All values below are estimates from a machine-learned model of what the named method would give, not calculations or measurements. Some random noise has been added.

The surrogate r2SCAN meta-GGA best-site segregation energy (interface minus semiconductor interior) for the Zr5Ge3/Si (001) heterointerface hosting the W interstitial (remark: an idealized interface) is -2.9 eV.
Evaluating the minimum segregation energy (interface minus semiconductor interior, at the most favourable site) for the Be (hcp)/Si (110) heterointerface hosting the Hf_i defect (remark: an idealized interface) with surrogate r2SCAN meta-GGA gives -2.87 eV.
The surrogate r2SCAN meta-GGA data give the relaxed film-substrate work of separation for WSi2 (001) (molybdenum disilicide type) covered first with F at a coverage of 0.40 ML and then with Cu (111) (remark: not checked against measurements) as 0.1 J m⁻².
The surrogate HSE06 hybrid DFT complex binding energy (neutral pair from neutral constituents, positive = bound) for the Bi_O–Li_Ce complex in ceria (cerium dioxide) is 5.44 eV.
Going by surrogate r²SCAN+rVV10, the relaxed work of separation (impurity left on the energetically preferred surface) for the Al (111)/TaN (11-20) (ε-TaN structure) stack with 12.3 C atoms per square nanometre between the layers (remark: this method has passed no lab check, and failed one on pairs that react) should be 1.7 J m⁻².
Note on the W (110)/B-ended Mo2B (001) (CuAl2 type) stack with 9.8 atoms of F per square nanometre between the layers (remark: this method has passed no lab check, and failed one on pairs that react): work of separation after relaxation with surrogate r²SCAN+rVV10 is about 0.41 J m⁻².
For the Sᵢ–v_O center in HZO (HfZrO₄) (Pc, an ordered alloy), the surrogate HSE06 hybrid DFT binding energy (positive if they attract) (between neutral defects) is about 7.4 eV.
Evaluating the interfacial work of separation (both surfaces relaxed, impurity retained by the one that binds it more strongly) for Mo (110) on ZrO2 (210) (polar orthorhombic hafnia structure) with 2.6e14 atoms/cm² of F trapped beneath the film (remark: this method failed a lab check: a work of adhesion's change between two substrates) with surrogate r²SCAN+rVV10 gives 1.7 J m⁻².
Surrogate r2SCAN meta-GGA | interstitial Mn located at the Si (111)/BeAu (relaxed from COD 1510595) boundary (remark: an idealized interface) | segregation energy (negative when the best interface site is more stable than a site inside the semiconductor) | -1.3 eV
